Ag2SnTe2Se [Cmc21] / ML-r²SCAN+rVV10 and r²SCAN / highest shear-mode piezoelectric charge coefficient: 9.4 pC/N
In₂SiSe [I4̄2d] / ML-DFT-r2SCAN / highest shear-mode piezoelectric charge coefficient: 6.0 pC/N
SrZrTl₃PO₇ [C2] / ML-DFT-r2SCAN / highest shear-mode piezoelectric charge coefficient: 22.5 pC/N
Na₂Hg₃I₈ [Cm] / ML-r²SCAN+rVV10 and r²SCAN / highest shear-mode piezoelectric charge coefficient: 27.2 pC/N